Estimates, from a fitted model

Columns: ML-estimated band gap [electron volts]; ML-estimated static dielectric constant ε(0); ML-estimated formation enthalpy [eV atom⁻¹]; ML-estimated Debye temperature [kelvin]; ML-estimated electronic dielectric constant
MnLi₃BaC₃, 1.03 16 -0.11 357 6.8
I4/mmm La₂Co₂Se₂O₂.₉₁N₀.₀₉, 1.41 20 -2.19 284 6.1
K₀.₀₃Rb₀.₉₇BiSe₂, 0.95 38 -0.78 180 9.3
CeTl₂P₂S₆.₃O₀.₇, 2.39 13 -1.03 194 5.1
Sm1.8Ho2.2S6, 2.23 19 -2.35 284 6.8
SnCu₂ZnSe₃S, 1.17 13 -0.51 258 8.5
P₀.₈As₀.₂O₂, 5.58 7.1 -2.16 362 2.77
Zn₃PrRbGeTe₇, 1.17 13 -0.74 167 7.9
Ag₄AsHgSb₃Sr₃, 0.31 22 -0.58 199 14.5
Sr₀.₂Ca₀.₈TaNO₂, 2.43 77 -2.61 501 6.2
PrCrS₃, 1.22 21 -1.64 360 10.2
Cmcm SrSc₀.₉₉Er₀.₀₁AgS₃, 2.30 17 -1.76 295 6.5
I4/mcm CsI₅Pb₂, 2.60 19 -0.89 96.2 5.6
Cu₂TeMoO₆, 2.34 12 -1.30 275 5.2
P2/c Tb₇S₆Br₉, 3.44 10 -2.28 181 4.42
Ag1.8Au0.2In2SiSe6, 1.67 12 -0.50 180 7.0